A machine-learned model estimated all of the following values to approximate the stated functional; they are not calculations or measurements. Some random noise has been added.

Surrogate r2SCAN interfacial segregation energy (energy at the preferred interface site, taking the semiconductor interior as zero) for As on a host lattice site at the boundary between Ge(001) and a film of a-La<sub>2</sub>O<sub>3</sub> (remark: an idealized interface; a learned potential made the glass): -0.8 eV.
If you need the complex binding energy (> 0 is attractive) for neutral pair from neutral constituents for the Cr-F pair (Cr_i–F_O) in rutile germania (P42/mnm), surrogate HSE06 gives 0.10 eV.
The entry for a layer of Sn(100) on a substrate of SiC(11-20) (4H type) with P at an areal density of 7.5 nm^-2 sandwiched between them (remark: not checked against measurements) records the surrogate r2SCAN relaxed interfacial work of separation as 0.40 J m⁻².
The surrogate r2SCAN result for the best-site segregation energy of Al occupying one Si site at the NiSi/SiGe(110) interface (remark: an idealized interface) is -0.68 eV.
For the complex formed when a single H interstitial joins a single Ga2V defect in diamond-cubic Ge, surrogate HSE06 gives the incremental binding energy (separate cluster and interstitial minus the combined complex, all neutral) as 2.2 eV.
If you need the bulk-to-interface segregation energy for the Pt<sub>3</sub>Si/SiGe(110) interface with As occupying one Si site (remark: an idealized interface), surrogate r2SCAN gives about -1.3 eV.
Estimated work of separation (relaxed separated slabs minus the joined interface, per unit area, with the impurity on its preferred side) for fluorite-type SrF<sub>2</sub>(111) coated with Na(110), with an amount of S equivalent to 1/3 ML at the boundary (remark: not checked against measurements) (surrogate r2SCAN): 0.6 J m⁻².
In this work, the interface segregation energy (referenced to the dopant inside the semiconductor, negative if the best interface site attracts it) for one Mg atom in place of a host Si atom at the boundary between Si(111) and a film of Ti<sub>5</sub>Sn<sub>3</sub> (remark: an idealized interface) at the surrogate r2SCAN level is -3.0 eV.
As for the Pb(001)/MnP-type NiSi(011) boundary decorated with 1.1e15 atoms/cm² of Cl (remark: this method has passed no lab check, and failed one on pairs that react), the separation energy per unit area (after relaxation, impurity kept on the side that minimizes the energy) with surrogate r2SCAN+rVV10 comes out at 1.07 J m⁻².
In surrogate HSE06, the complex binding energy (neutral pair from neutral constituents, positive means attraction) associated with a scandium interstitial complexed with strontium incorporated on the germanium sublattice in zinc blende Si0.5Ge0.5 (an ordered alloy) is 2.84 eV.
Based on surrogate HSE06, the binding energy of the complex (neutral pair from neutral constituents, positive if bound) for a substitutional manganese impurity at the gallium site neighboring a substitutional bismuth impurity at the oxygen site (Mn_Ga–Bi_O) in indium gallium zinc oxide (P2/m, atomically ordered alloy) is estimated at 0.36 eV.
Here the association energy (neutral pair from neutral constituents, energy released on pairing) for an O–Hf defect pair (O_i–Hf_Mo) in 2H-MoS2 is given by surrogate HSE06 as 0.13 eV.
The short answer is that the surrogate HSE06 capture energy (drop in energy on adding one neutral interstitial to the neutral cluster) for one Ti atom in an interstitial position bound to the dopant-decorated vacancy P3V in diamond cubic Si (Fd-3m) is 3.02 eV.
